Estimated by a model fitted to DFT

We ran ML-estimated HSE06 on the Cr_i defect immediately neighbouring one B atom in place of a host Zr atom in HfZrO4 in Pc (an ordered alloy) (remark: shallow levels aren't counted) and found that its energy of the +1/0 transition below the conduction band bottom is 2.29 eV.
We ran ML-predicted HSE06 on the first-neighbour pair formed by a single C atom replacing Y and Fe at an interstitial site in bixbyite Y2O3 (remark: shallow levels aren't counted) and found that its ε(-2/-3) measured down from the conduction band edge is 1.17 eV.
We ran estimated HSE06 on a B_Hf substitution paired with a Re atom occupying a Hf site in monoclinic HfO2 (remark: shallow levels aren't counted) and found that its charge transition level (+3/+2) below the conduction band minimum is 5.39 eV.
When the N_O-Ni_i pair in monoclinic ZrO2 is calculated with ML-predicted HSE06 (remark: shallow levels aren't counted), the transition level below conduction band (+6/+5) is 4.12 eV.
When the nearest-neighbour pair of substitutional Sn on the Al site and a single Si atom replacing Al in α-Al2O3 is calculated with surrogate HSE06 (remark: shallow levels aren't counted), the +2/0 transition level relative to the CBM (downward) is 2.83 eV.
We ran surrogate HSE06 on a single Ni interstitial as a nearest neighbour of the Nb_Sn substitutional defect in rutile SnO2 (remark: shallow levels aren't counted) and found that its +2/+1 transition level relative to the CBM (downward) is 0.79 eV.
We ran surrogate HSE06 on the 1NN complex of substitutional F on the P site with the O-on-P substitution in 3C-GaP (remark: shallow levels aren't counted) and found that its E_C − ε(+1/0) is 0.81 eV.
When a Ni interstitial beside Si in place of one Al atom in wurtzite AlN is calculated with ML-estimated HSE06 (remark: shallow levels aren't counted), the 0/-1 level below the conduction band minimum is 0.4 eV.
When Na on Be's site next to Y on Be's site in wurtzite BeO is calculated with estimated HSE06 (remark: shallow levels aren't counted), the energy of the 0/-2 transition below the conduction band bottom is 0.98 eV.
When a complex of substitutional Sn on the Ce sublattice and a vacant O site in ceria (CeO2) in Fm-3m is calculated with ML-estimated HSE06 (remark: shallow levels aren't counted), the ε(+2/0) measured down from the conduction band edge is 0.84 eV.
We ran surrogate HSE06 on the Ga_O substitutional defect as a nearest neighbour of Ga on the Zn sublattice in wurtzite ZnO in P63mc (remark: shallow levels aren't counted) and found that its ε(+2/0) measured down from the conduction band edge is 1.38 eV.
When a single Li atom replacing Ge as a nearest neighbour of the Al-on-Ge substitution in quartz-type GeO2 is calculated with ML-HSE06 (remark: shallow levels aren't counted), the energy of the -1/-2 transition below the conduction band bottom is 2.71 eV.